Machine-learning estimates, not calculations

Crystal & Space group & Case & Method & Binding energy (positive if they attract) (Fermi level at mid-gap) [eV] \\
\hline
monoclinic HfO2 & P2_1/c, #14 & Be–vacancy complex (Be_Hf–V_Hf) & estimated HSE06 & -0.92 \\